Estimated by a model fitted to DFT

Task: estimate the ML-estimated HSE06 result for substitutional Sc on the In sublattice paired with a C atom at an interstitial site in bixbyite In2O3.
Answer: charge-neutral pair binding energy 0.42 eV

Q: What does ML-HSE06 give for a nearest-neighbor pair of sulfur at a carbon site and chlorine replacing a carbon atom in 4H-SiC?
A: The binding energy with the Fermi level at the valence band's top is -2.42 eV.

Task: estimate the ML-DFT-HSE06 result for interstitial Fe next to interstitial vanadium (V, which isn't a vacancy) in rutile TiO2 (space group P42/mnm).
Answer: E_bind for Feᵢ⁺ + vanadiumᵢ⁺ -> (Feᵢ–vanadiumᵢ)²⁺ (positive means attraction) 0.37 eV

Task: estimate the surrogate HSE06 result for Fe on Hf's site next to a vacancy of O in monoclinic HfO2.
Answer: neutral complex dissociation energy 5.05 eV

Q: What does surrogate r2SCAN give for C(O) diffusing via V(O) [+2] in Al2O3 (space group C2/m) (θ-phase)?
A: The diffusion barrier is 2.67 eV.

Task: estimate the ML-estimated HSE06 result for one Te atom in place of a host O atom as a nearest neighbour of the H_i defect in m-ZrO2.
Answer: binding energy (Fermi level at mid-gap) 0.43 eV

Task: estimate the ML-HSE06 result for Ta at a site normally held by Al immediately neighbouring substitutional Zn on the Al site in wurtzite AlN (remark: shallow levels aren't counted).
Answer: thermodynamic +1/0 level above the valence band 4.08 eV

Q: What does ML-HSE06 give for interstitial Ca atoms carrying total charge +2 in BN (zinc-blende)?
A: The migration enthalpy is 2.04 eV.

Q: What does ML-HSE06 give for vacancy-mediated Mn_Si (V_Si partner), q = -1 in silicon?
A: The kinetic barrier to long-range diffusion is 1.48 eV.

Q: What does ML-estimated HSE06 give for an extra Na atom between lattice sites in the first coordination shell of an empty Ga lattice site in beta-Ga2O3 (remark: shallow levels aren't counted)?
A: The E(-1/-2) − E_VBM is 1.73 eV.

Q: What does ML-estimated HSE06 give for the nearest-neighbour pair of the N_i defect and substitutional Li on the Zn site in B4 ZnO (remark: shallow levels aren't counted)?
A: The 0/-1 level below the conduction band minimum is 0.65 eV.

Task: estimate the ML-estimated r2SCAN result for the interstitial Ta atom with charge 0 in HfZrO4 (ordered ferroelectric).
Answer: energy barrier for diffusion (excluding formation) 2.11 eV